| formula | symmetry | theory | remark | top zone-centre optical mode [cm⁻¹] |
|---|---|---|---|---|
| tetragonal CeYAsO2 | I4mm, #107 | ML-r²SCAN | without LO-TO splitting | 499 |
| monoclinic Rb2KCo(CN)6 | P2_1/c, #14 | ML-r²SCAN | without LO-TO splitting | 2252 |
| orthorhombic AgScTe2 | Pmc2_1, #26 | ML-r2SCAN+rVV10 | without LO-TO splitting | 236 |
| orthorhombic Pu3As18O6F8 | Pnma, #62 | ML-r2SCAN+rVV10 | without LO-TO splitting | 689 |
| monoclinic Mg2GaIn3O8 | P2_1, #4 | ML-r2SCAN+U | without LO-TO splitting | 648 |
| triclinic CsK4CdMoH12 | P1, #1 | ML-r2SCAN+U | without LO-TO splitting | 1857 |
| monoclinic MoRh2O6 | P2/m, #10 | ML-r2SCAN+U | without LO-TO splitting | 785 |
| trigonal Yb2Ti2O7 | P3m1, #156 | ML-r²SCAN | without LO-TO splitting | 774 |
| monoclinic ScAlTiO5 | Cm, #8 | ML-r2SCANh | without LO-TO splitting | 817 |
| rhombohedral CuAl2Cr3Se8 | R3m, #160 | ML-r²SCAN | without LO-TO splitting | 356 |
| ZrMnRePbO9 | P-4 | ML-r2SCANh | without LO-TO splitting | 890 |
| Mg2TaO4 | Immm | ML-r2SCAN+U | without LO-TO splitting | 719 |
| monoclinic BaLaMnTaO6 | Pc, #7 | ML-r2SCAN+U | without LO-TO splitting | 757 |
| ScCoGe7Mo3Rh2 | P21/m | ML-r²SCAN | without LO-TO splitting | 319 |
| hexagonal Cs6BiI3O3 | P6_3/mmc, #194 | ML-r²SCAN | without LO-TO splitting | 507 |
| tetragonal In4Ge2O | I4/mmm, #139 | ML-r²SCAN | without LO-TO splitting | 332 |
| BaMg2Hf2O7 | P212121 | ML-r²SCAN | without LO-TO splitting | 782 |
| orthorhombic CdGaSbTe | Pmn2_1, #31 | ML-r2SCAN+rVV10 | without LO-TO splitting | 212 |
| hexagonal La2Ga3Ge | P-6m2, #187 | ML-r²SCAN | without LO-TO splitting | 267 |
| rhombohedral AlSBr | R3m, #160 | ML-HSE06+D3 | without LO-TO splitting | 489 |
| K2Te3Cl2F6 | P-1 | ML-r2SCAN+U | without LO-TO splitting | 489 |
| tetragonal K3Cd2Cl2F5 | I4/mmm, #139 | ML-r2SCANh | without LO-TO splitting | 453 |
| monoclinic SnS | P2_1/m, #11 | ML-r2SCAN+rVV10 | without LO-TO splitting | 255 |
| BeGe2P2 | I41/amd | ML-r2SCAN+rVV10 | without LO-TO splitting | 592 |
| monoclinic AgMnP2O7 | P2_1/c, #14 | ML-r2SCAN+U | without LO-TO splitting | 1218 |
| monoclinic Sr2MnSi2O8 | C2/m, #12 | ML-r2SCAN+U | without LO-TO splitting | 1011 |
| triclinic Sr5Ca2Pb7S14 | P-1, #2 | ML-r2SCAN+rVV10 | without LO-TO splitting | 266 |
| TeS2 | P-3m1 | ML-HSE06+D3 | without LO-TO splitting | 317 |
| LiCl5 | Cm | ML-r2SCAN+rVV10 | without LO-TO splitting | 448 |
| tetragonal Pt5CuP | P4/mmm, #123 | ML-r²SCAN | without LO-TO splitting | 334 |
| monoclinic YScSi2O7 | C2, #5 | ML-r²SCAN | without LO-TO splitting | 1039 |
| monoclinic YTa3O6 | Cc, #9 | ML-r²SCAN | without LO-TO splitting | 706 |